Estimated by a model fitted to DFT

Compound	Symmetry	System	Functional	Result
m-hafnium(IV) oxide	-	complex of a W-on-Hf substitution and a vanadium interstitial defect	ML-predicted HSE	pair binding energy (> 0 is attractive) for W$_{Hf}$[1+] + vanadium$_{i}$[1+] → (W$_{Hf}$-vanadium$_{i}$)[2+] 0.48 eV
monoclinic ZrO2	P21/c	Al_Zr-V_Zr pair	ML-HSE06	binding energy (positive if they attract) (Al_Zr(-1) + v_Zr(-2) → Al_Zr–v_Zr(-3)) 0.7 eV
zinc-blende GaP	-	Sr on Ga's site next to interstitial O	ML-estimated HSE06	binding energy of the neutral pair 0.46 eV
Si	-	vanadium at an interstitial site next to vanadium at an interstitial site	ML-estimated HSE06 hybrid DFT	E_bind for E_F at the CBM (positive if bound) 1.5 eV
beta-Ga2O3	C2/m	one Y atom in place of a host Ga atom immediately neighbouring the Ni_i defect	estimated HSE06	binding energy (attraction positive) for Y_Ga(0) + Ni_i(+1) → Y_Ga–Ni_i(+1) 0.03 eV
α-quartz SiO2	-	Cd_Si-Sc_Si complex	estimated HSE06	E_B (neutral) 1.54 eV
zinc-blende GaAs	F-43m	Nb on Ga's site next to Te on As's site	ML-HSE06	E_B (neutral) 0.32 eV
cubic Y2O3	Ia-3	complex of a Ba atom occupying an Y site and a La_Y substitution	estimated HSE06	binding energy for Ba_Y(+1) + La_Y(0) → Ba_Y–La_Y(+1) 0.21 eV
zinc-blende GaSb	-	S on Sb's site next to Si on Ga's site	ML-predicted HSE06	binding energy of the 0 complex 0.55 eV
zinc-blende SiGe	-	O interstitial beside Sn at a Si site, an ordered alloy	estimated HSE06	neutral binding energy -0.04 eV
HfZrO4	Pc	substitutional S on the O sublattice next to a W_Zr substitution, an ordered alloy	estimated HSE06	binding energy (positive if they attract) (S_O(+6) + W_Zr(+2) → S_O–W_Zr(+8)) -1.26 eV
β-Si3N4	-	Al_Si-O_i pair	ML-HSE06	binding energy (positive if they attract) (Fermi level at the valence band's top) 0.81 eV